At the ML-HSE06+SOC level, the In0.75Ga0.25As/In0.875Ga0.125P heterojunction, strained to InAs (001) (remark: this method failed a lab check) shows a conduction band offset ΔEc (positive if lower in the first layer) of 0.5 eV.
According to ML-r2SCAN+rVV10, I6Se2Sn5 [C2/m, no. 12] has a heat of formation of -0.5 eV per atom.
According to ML-r²SCAN, the amorphous SiO2/HfO2 interface modified by an oxide layer of 75 at.% Al and 25 at.% Ga on a cation basis (remark: a learned potential made the glass; this method failed a lab check; the HfO2 is largely crystalline) has a ΔVth of 0.20 V.
At the ML-r2SCAN+D3 level, amorphous S50Si34Ga16 (remark: a learned potential made the glass) shows a formation energy per atom of -0.4 eV per atom.
According to ML-r²SCAN, the (10-11) surface plane of magnesium zinc oxide (Mg3ZnO4) [R-3c, no. 167] (from the bulk band edges) has an ionization potential of 5.2 eV.
According to ML-r2SCAN+rVV10 with HSE06 band edges, Ir on Na's site in Na2S [Pnma] (remark: further charges may be stable) has a (-/0) CTL above the VBM of 2.8 eV.
At the ML-r²SCAN level, the (001) NbPSe5 surface [P212121, no. 19] shows an ionization potential of 5.6 eV.
At the ML-r2SCAN+U level, bismuth nickel manganese oxide [R3, no. 146] shows a modulus of rigidity (G) of 60 GPa.
According to ML-GGA-PBEsol, zirconium gold nitride (Zr2AuN) [P63/mmc, no. 194] has a modulus of rigidity (G) of 66 GPa.
At the ML-r2SCAN+rVV10 with HSE06 band edges level, the HfTe2–monolayer ZrS2 interface (remark: this method failed a lab check) shows a Schottky barrier to the conduction band of 0.3 eV.
According to ML-r2SCAN+rVV10, amorphous Sb61Te39 (remark: a learned potential made the glass) has a formation energy per atom of 0.1 eV per atom.
At the ML-r2SCAN+rVV10 level, the (1-10) surface of CuCdSi3As5 [P1] shows a surface formation energy of 0.8 J m-2.
At the ML-HSE level, amorphous Ga0.1Se0.9 (remark: a learned potential made the glass) shows a predicted bandgap without tail states of 2.0 eV.
According to ML-r2SCAN+rVV10, amorphous W64In36 oxide (remark: a learned potential made the glass) has an elastic modulus of 48 GPa.
At the ML-r²SCAN level, zirconium cobalt nickel phosphide (Zr4CoNiP2) [Pm, no. 6] shows a modulus of rigidity (G) of 91 GPa.
According to ML-r2SCAN+rVV10, from the Fermi surface, potassium sodium niobium telluride (KNaNb4Te8) [Imm2, no. 44] has an average Drude plasma frequency of 1.4 eV.
At the ML-HSE level, RbTh2Br6 [P-31m] shows a predicted bandgap of 0.2 eV.
At the ML-r²SCAN level, the (10-14) intermetallic ZrNb2Ru5 surface [R3m, no. 160] shows a surface formation energy of 2.6 J m-2.
According to ML-r2SCAN with HSE06 band edges, a ZrGe/4H-SiC(0001) Schottky contact (remark: this method failed a lab check) has a Schottky barrier to the conduction band of 1.2 eV.
According to ML-r²SCAN, lanthanum orthoarsenate [I41/amd, no. 141] has a me* of 0.6 m0.
At the ML-r2SCAN with hybrid band edges level, the a-Ba0.8Sc0.2O1.1/AlGaAs2 interface (remark: a learned potential made the glass; this method failed a lab check) shows a ΔEc (insulator minus the semiconductor) of 0.7 eV.
At the ML-HSE level, the (110) Ca2Ga2O2Se3 surface [C2/m, no. 12] (from the bulk band edges) shows an ionization potential of 5.8 eV.
At the ML-r²SCAN level, niobium ruthenium zinc phosphide (Nb5Ru10ZnP4) [P4/m, no. 83] shows a bulk modulus B of 265 GPa.
At the ML-HSE06+SOC level, the Al0.875Ga0.125As/Hg0.5Zn0.5S0.625Se0.375 heterojunction, strained to GaAs (001) (remark: this method failed a lab check) shows a conduction band offset ΔEc (positive if lower in the first layer) of -1.1 eV.